Q: What does ML-r2SCAN meta-GGA give for HfIn2N4Nb in P4/nmm?
A: The σ_abs/V for a small spherical nanoparticle in water at λ = 400–700 nm is 15.6 μm²/μm³.

Q: What does ML-r2SCAN meta-GGA give for AlGa6In in P2/m?
A: The σ_abs/V for a small spherical nanoparticle in water at λ = 400–700 nm is 3.59 μm²/μm³.

Task: estimate the ML-r2SCAN meta-GGA result for Ba25Ga6Sr5Zn9 in C2/m.
Answer: σ_abs/V for a small spherical nanoparticle in water at λ = 400–700 nm 34.7 μm²/μm³

Q: What does ML-r2SCAN meta-GGA give for Cu2MnSe4Zn in I-42m?
A: The σ_abs/V for a small spherical nanoparticle in water at λ = 400–700 nm is 5.84 μm²/μm³.

Q: What does ML-r2SCAN+rVV10 give for In3Pd2S2 in P21/m?
A: The σ_abs/V for a small spherical nanoparticle in water at λ = 400–700 nm is 15.7 μm²/μm³.

Q: What does ML-r2SCAN meta-GGA give for CaMoNiN2 in I-4m2?
A: The σ_abs/V for a small spherical nanoparticle in water at λ = 400–700 nm is 16.4 μm²/μm³.

Task: estimate the ML-r2SCAN meta-GGA result for Al8CaNi4 in I4/mmm.
Answer: σ_abs/V for a small spherical nanoparticle in water at λ = 400–700 nm 13.2 μm²/μm³

Q: What does ML-r2SCAN meta-GGA give for As2Ni2PdZn2 in I4/mcm?
A: The σ_abs/V for a small spherical nanoparticle in water at λ = 400–700 nm is 17.6 μm²/μm³.

Q: What does ML-r2SCAN meta-GGA give for Cu3Pr3Pt7Si6Sr3 in P-3?
A: The σ_abs/V for a small spherical nanoparticle in water at λ = 400–700 nm is 22.5 μm²/μm³.

Task: estimate the ML-r2SCAN meta-GGA result for Ti18Ga6Fe3Ir5Ru3 in P-62m.
Answer: σ_abs/V for a small spherical nanoparticle in water at λ = 400–700 nm 9.9 μm²/μm³

Q: What does ML-r2SCAN meta-GGA give for AgIn11La in C2/m?
A: The σ_abs/V for a small spherical nanoparticle in water at λ = 400–700 nm is 7.26 μm²/μm³.

Q: What does ML-r2SCAN meta-GGA give for AgCo5Ga4 in P4/mmm?
A: The σ_abs/V for a small spherical nanoparticle in water at λ = 400–700 nm is 18.3 μm²/μm³.

Q: What does ML-r2SCAN meta-GGA give for Au4Ir9Ti3Y6 in Pm?
A: The σ_abs/V for a small spherical nanoparticle in water at λ = 400–700 nm is 12.1 μm²/μm³.

Q: What does ML-r2SCAN meta-GGA give for Ca4GaCSb in Cmcm?
A: The σ_abs/V for a small spherical nanoparticle in water at λ = 400–700 nm is 14.3 μm²/μm³.

Q: What does ML-r2SCAN meta-GGA give for Au18Ca2InRh in Pmn21?
A: The σ_abs/V for a small spherical nanoparticle in water at λ = 400–700 nm is 23.8 μm²/μm³.

Task: estimate the ML-r2SCAN meta-GGA result for DyGeLi in P63mc.
Answer: σ_abs/V for a small spherical nanoparticle in water at λ = 400–700 nm 15.8 μm²/μm³